Formula	Symmetry	System	Theory	Remark	Result
PaFe (210) surface	Pm-3m, #221	-	ML-DFT-PBEsol	-	E_vac − E_F 3.43 eV
CuSr12Cs2O11	P63mc, #186	-	ML-DFT-HSE06	-	predicted bandgap energy 0.00 eV
amorphous Ta44Al33La23 oxide	-	-	ML-DFT-r2SCAN	a learned potential made the glass	predicted band gap E_g including band-tail states 3.99 eV
a-Al2O3–Pt3Mg interface, with 2 O/nm² at the interface	-	-	ML-DFT-r2SCAN	a learned potential made the glass	work of separation W_sep without relaxation 2.31 J m⁻²
Ru3NbC	Pm-3m, #221	vacancy-mediated C self-diffusion, path: the easiest	ML-r²SCAN on a learned potential's paths	-	migration energy barrier 2.90 eV
Pd2ZnLi (221) surface	Fm-3m, #225	-	ML-DFT-r2SCAN	-	E_vac − E_F 3.89 eV
In6MoO12	R-3	Na on In's site	an ML model of the study of a defect (r²SCAN, against HSE06's band edges)	further charges may be stable	defect formation energy E_f (E_F at midgap, most favorable chemical potentials) 2.62 eV
ordered Na1.5K0.5O	Ibam, #72	-	ML-DFT-r2SCAN	-	formation energy from the elements -1.30 eV per atom